README: all listed values are machine-learned estimates of what the stated method would give and should not be cited as calculations or measurements. Some random noise has been added.

The estimated r2SCAN segregation energy (negative when the best interface site is more stable than a site inside the semiconductor) for Ni3Ge on Ge(111) with Be at a site normally held by Ge at the interface (remark: an idealized interface) is -0.8 eV.
Within estimated HSE06, the defect-defect binding energy for a vacant O site next to Bi on the In sublattice in crystalline InGaZnO4, with Ga and Zn ordered in rows (remark: all defects neutral) comes to 0.71 eV.
Q: What is the estimated r2SCAN relaxed separation work (lower of the values for leaving the impurity on the film or on the substrate) for an interface holding 5.4 atoms of S per square nanometre between Sn(100) and MoB(110) (α-MoB structure) (remark: not checked against measurements)? A: 0.3 J/m2.
For Ca occupying one Mo site with a single Hf adatom as its nearest neighbour in monolayer MoS2, estimated HSE06 gives the pair stabilization energy (energy saved by combining two neutral defects into a neutral complex) as 1.5 eV.
Modelling one Co atom in an interstitial position directly beside the Al-on-Si substitution in SiGe with estimated HSE06, one finds that the neutral-state binding energy is about 1.4 eV.
The short answer is that the estimated r2SCAN segregation energy (energy change on moving the dopant from inside the semiconductor to its most stable interface site) for the F interstitial where TiN meets Ge(110) (remark: an idealized interface) is -1.8 eV.
Estimated work of separation (relaxed separated slabs minus the joined interface, per unit area, with the impurity on its preferred side) for Pd(111)/NbN(001) (rock salt structure) with N at a dose of 4.1e14 cm^-2 between film and substrate (remark: this method has passed no lab check, and failed one on pairs that react) (estimated r2SCAN+rVV10): 2.64 J/m².
When an interstitial Na atom at the boundary between Si(001) and a film of Ni3Ge (remark: an idealized interface) is treated with estimated r2SCAN, the best-site segregation energy (interface minus semiconductor interior) is -2.4 eV.
Estimated HSE06 puts the defect-defect binding energy for the Co_Si substitutional defect and an extra O atom between lattice sites on neighbouring sites in SiGe (F-43m) (remark: all defects neutral) at about 0.2 eV.
Note on the Pt(111)/Ga-ended 211 MAX-type Ti2GaC(0001) boundary decorated with Si at an areal density of 14.1 nm^-2 (remark: this method has passed no lab check, and failed one on pairs that react): relaxed work of separation (impurity left on the energetically preferred surface) with estimated r2SCAN+rVV10 is 2.18 J/m2.
This section concerns a pair of adjacent defects in bixbyite Y2O3 comprising a vacancy on the O sublattice and the Al_i defect, whose pair dissociation energy (energy needed to split the neutral pair into isolated neutral defects) in estimated HSE06 is 1.49 eV.
Q: What is the estimated r2SCAN segregation energy per dopant atom for Ti at an interstitial site at the buried interface of PdSn3 (relaxed from COD 1536193)-covered Si(001) (remark: an idealized interface)? A: -2.1 eV.
For the defect-pair binding energy for an extra Pt atom between lattice sites and Li at an interstitial site on neighbouring sites in silicon (remark: all defects neutral), the estimated HSE06 value is about 0.90 eV.
Our estimated r2SCAN estimate of the energy of segregation (dopant at the optimal interface site minus dopant in the semiconductor) for the V3Ge/Ge(110) heterointerface hosting the Co_i defect (remark: an idealized interface) is -2.59 eV.
Next is a defect pair in monolayer MoSe2 with a single P atom replacing Mo next to the N-on-Se substitution, where estimated HSE06 puts the pair binding energy (neutral charge states, negative if unbound) at 1.13 eV.
Here the binding energy (drop in energy from two distant neutral defects to one neutral pair) for Be at a site normally held by Ge adjacent to a single Mo atom replacing Ge in germanium is given by estimated HSE06 as about 0.0 eV.
Property: dopant segregation energy; system: P on a host lattice site in the interfacial region of V3Pt (relaxed from COD 1538794)/Si(111) (remark: an idealized interface); estimated r2SCAN value: -0.56 eV.
